Surrogate-model predictions

1. HfO2 in Pca21, P_Hf substitution next to an extra, interstitial H atom: estimated HSE06 neutral complex dissociation energy 3.75 eV
2. Si-I, S_Si substitution paired with an extra, interstitial copper atom: ML-estimated HSE06 energy gain upon S_Si(0) + Cu_i(0) → S_Si–Cu_i(0) 1.14 eV
3. quartz (SiO2) in P3221, 1NN complex of a single As atom replacing O with an extra F atom between lattice sites: estimated HSE06 association energy for As_O(-1) + F_i(-1) → As_O–F_i(-2) -0.42 eV
4. wurtzite GaN, complex of magnesium in place of one gallium atom and a missing gallium atom: ML-estimated HSE06 stabilization energy of the pair in Mg_Ga(-1) + v_Ga(+1) → Mg_Ga–v_Ga(0) 0.56 eV